## N8H12F2 [C2/c, No. 15]
ML-r2SCAN+rVV10 shifted to the HSE06 gap results
predicted absorption edge offset above E_g: 0.128 eV

## YAuSnSeS2 [Cmcm, No. 63]
ML-r2SCAN+rVV10 shifted to the HSE06 gap results
predicted absorption edge offset above E_g: 0.823 eV